manganous ferrite [Fd-3m] was studied in ML-r2SCAN+U and HSE06, where its static dielectric constant equals 16.3. Within ML-DFT (r2SCAN), Lu2Zr2O5Se2 [I4/mmm] is found to have a static dielectric constant of 16.2. LuMg2GaO6 [P-1] was studied in ML-DFT (r2SCAN), where its static dielectric constant equals 10.5. Within ML-PBE0, La2HfO5 [Cmcm] is found to have a static dielectric constant of 14.0.